Surrogate-model predictions.

According to ML-r²SCAN, the (010) surface of SnGeS₄ in Pban, orthorhombic has an ionization potential of 6.7 eV.
According to ML-r²SCAN, the (001) surface of TaTbO₄ in P1̄, triclinic (remark: 4f levels left out) has an ionization potential of 7.1 eV.
At the ML-r²SCAN level, the (101̄0) surface of GeTh₂N₄ in P6₃/m, hexagonal shows an ionization potential of 4.1 eV.
According to ML-r2SCAN+rVV10, the (100) surface of Cr₂CaO₂ in I4₁/amd, tetragonal has an ionization potential of 3.0 eV.
At the ML-r2SCAN+rVV10 level, the (111) surface of MoRb₂Se₄ in Pnma, orthorhombic shows an ionization potential of 4.9 eV.
At the ML-r²SCAN level, the (001) surface of ZnGeO2 in P1 shows an ionization potential of 5.4 eV.
According to ML-r²SCAN, the (311̄) surface of Bi₂Sr₆Te₃ in C2/m, monoclinic has an ionization potential of 3.6 eV.
According to ML-r2SCAN+rVV10, the (105) surface of Ta₂Bi₂CdO₉ in I4/mmm, tetragonal has an ionization potential of 6.6 eV.
According to ML-r²SCAN, the (0001) surface of PbSe in P6₃/mmc, hexagonal has an ionization potential of 4.3 eV.
According to ML-r²SCAN, the (112) surface of SnLi₄Se₄ in I4₁/acd, tetragonal has an ionization potential of 5.5 eV.
At the ML-r²SCAN level, the (001) surface of LaAlS3 in P21/c shows an ionization potential of 6.1 eV.
According to ML-r²SCAN, the (110) surface of MgCdHfTe4 in I-4 has an ionization potential of 5.8 eV.
According to ML-r²SCAN, the (010) surface of TiHf₂N₄ in P2₁/c, monoclinic has an ionization potential of 5.3 eV.
According to ML-r²SCAN, the (110) surface of Al₂InKS₄ in I422, tetragonal has an ionization potential of 4.4 eV.
According to ML-r²SCAN, the (100) surface of K6Be3Si3Te8S4 in C2/c has an ionization potential of 4.5 eV.
According to ML-r²SCAN, the (11̄1) surface of Ta₃ScN₆ in P1, triclinic has an ionization potential of 5.6 eV.
According to ML-r²SCAN, the (-111) surface of GdV9In3MoBrO31 in P-1 has an ionization potential of 7.5 eV.
At the ML-r2SCAN+U level, the (111̄) surface of ZrNiLa₂O₆ in P2₁/c, monoclinic shows an ionization potential of 5.4 eV.
At the ML-r²SCAN level, the (010) surface of VAgS₂ in Imm2, orthorhombic shows an ionization potential of 5.3 eV.
At the ML-r2SCAN+rVV10 level, the (101̄3) surface of CuMg₂Sr₂P₃ in P6₃/mmc, hexagonal shows an ionization potential of 3.3 eV.
According to ML-r²SCAN, the (201) surface of Hf₂BeSr₂O₇ in P4̄2₁m, tetragonal has an ionization potential of 5.5 eV.
At the ML-r2SCAN+rVV10 level, the (010) surface of Hf₃O₆N₈ in P2₁2₁2, orthorhombic shows an ionization potential of 6.7 eV.
At the ML-r²SCAN level, the (011̄) surface of Al₂Ca₅Si₃O₁₄ in P1, triclinic shows an ionization potential of 5.7 eV.
According to ML-r²SCAN, the (021) surface of Mo₁₅TaY₁₆O₄₈ in P1̄, triclinic has an ionization potential of 3.5 eV.
According to ML-r²SCAN, the (101) surface of BaHgSi2O6 in C2/c has an ionization potential of 6.3 eV.
According to ML-r²SCAN, the (001) surface of LiAlS₂O₈ in C2, monoclinic has an ionization potential of 7.9 eV.
At the ML-r2SCAN+rVV10 level, the (0001) surface of ScZn₂AgS₄ in P3̄m1, trigonal shows an ionization potential of 4.6 eV.
At the ML-r2SCAN+rVV10 level, the (011) surface of Al₂SrTe₄ in Cccm, orthorhombic shows an ionization potential of 5.9 eV.
At the ML-r²SCAN level, the (010) surface of Al₂ZnGeN₄ in Pc, monoclinic shows an ionization potential of 5.6 eV.
According to ML-r2SCAN+rVV10, the (211) surface of ZnTl₂GeS₄ in I4̄2m, tetragonal has an ionization potential of 5.4 eV.
At the ML-r2SCAN+rVV10 level, the (011) surface of CaAg2Te2 in Pnma shows an ionization potential of 4.8 eV.
At the ML-r2SCAN+U level, the (0001) surface of CaFe₂Ta₂As₆O₂₄ in R3̄, rhombohedral shows an ionization potential of 7.8 eV.